Estimates, from a fitted model

# ML-estimated mean atomic volume [Å³]; ML-estimated melting point [K]; ML-estimated formation enthalpy [eV/atom]; ML-estimated Debye temperature θ_D [K]; ML-estimated linear thermal expansion coefficient [10⁻⁶/K]
lithium vanadium niobium fluoride (Li₂V₀.₀₄Nb₀.₉₆F₆) (P-31m, no. 162), 10.89 978 -3.26 440 21.7
C₂₀H₂₀F₆O₄POs₁₂, 11.59 829 -0.35 270 16.3
Li₃Ge₄Mo, 16.63 1020 -0.26 330 18.3
NaP2H5O6, 10.88 526 -1.61 360 28.9
CaH12O4Mo2Cl2 (P21/c), 11.37 581 -0.91 290 21.6
Ba₂Gd₂Si₄S₁₃, 23.4 1409 -1.60 260 12.6
ZnH₆P₄O₄, 12.62 491 -0.86 290 21.5
indium zinc germanide (InZn₂Ge), 19.33 543 0.00 220 21.3
silver thallium selenide (Ag₀.₁₅Tl₁.₈₅Se) (Fm-3m, no. 225), 29.2 758 -0.34 110 21.3
LaS₆SbTi, 23.1 1232 -1.27 270 13.2
NbZnAgO4, 12.69 1280 -2.00 320 8.5
ytterbium rhodium phosphide (Yb₄Rh₇P₆), 15.30 1836 -1.16 310 11.6
Ce9AgW16O35, 13.13 2092 -2.47 350 7.6
CrF6K2, 14.79 859 -2.96 270 26.5
NdSi₂Os₂, 17.08 2400 -0.70 330 8.6
Ta₂Te₄Ir₁₀O, 17.81 1793 -0.34 190 7.2
titanium vanadium oxide (TiV₂O₇), 15.24 1414 -2.61 440 0.7
CoAsS₀.₉₆Te₀.₀₄, 14.70 1452 -0.50 500 8.9
La₅Se₂I₉, 35.6 1193 -1.91 150 23.0
dysprosium silver selenide (DyAgSe₂), 24.8 1420 -1.36 200 12.5
GeZr, 18.64 2258 -0.92 420 9.9
Ge₀.₂Te₀.₁₂Pb₀.₈Se₀.₈₈, 28.5 1061 -0.43 170 18.1
Ba₀.₃Sr₀.₇GeO₃, 15.04 1622 -2.64 400 10.3
Rb₃CoBrCl₄O₃, 26.6 627 -1.42 160 33.5
silver terbium fluoride (Ag₂TbF₆), 14.11 938 -2.60 240 19.2
europium gadolinium oxide (Eu₀.₁Gd₁.₉O₃), 15.75 2457 -3.78 370 8.8
K₀.₀₉₅EuAg₀.₈₅₅TeF (P4/nmm, no. 129), 22.6 1344 -2.15 190 19.7
NaPtCN₂F₃, 14.88 590 -1.07 200 27.8
LaAl₃B₄O₁₂, 9.28 1568 -3.19 660 7.2
Pd3Ti2O7, 11.34 1590 -1.95 430 7.4
AgC₃NClO₃, 14.76 520 -0.54 210 22.5
Sr₂CaB₂Se₆, 25.4 1149 -1.33 210 15.1